Estimates, from a fitted model

For each compound: ML-estimated band gap [eV]; ML-estimated polycrystalline bulk modulus [GPa]
As₃Mg₃Tm = 1.17, 56
F2H6N2Pd = 2.97, 22.5
OsNbS₄ = 0.85, 64
Hf₂Ba₃S₇ = 1.50, 69
CdCu₂P₂S₆ = 2.41, 44.6
Cu₃O₄Ti = 1.69, 123
AgLu₂S₄ = 2.05, 75
CsZn2BBr2O3 = 5.95, 25.7
In₂NbLiO₆ = 3.71, 133
Ag₃Te₂Au₀.₆Cu₀.₄ = 0.52, 53
Eu₀.₉₈Fe₀.₀₂SnO₃ = 2.33, 167
AgBaSe₄P = 2.40, 29.5
TiBr₁.₉₉I₀.₀₁ = 2.35, 17.9
Ag₂RbPS₄ = 2.97, 41.2
RbV2I3O13 = 2.25, 31.9
ReK₃H₆GeO₄ = 3.43, 26.8